Surrogate-model predictions for known or invented materials:

compound; symmetry; theory; effective mass of holes in the c direction [m_0]
Ti6S2Br7Cl7; Cmcm; ML-r2SCAN+U+rVV10; 7.1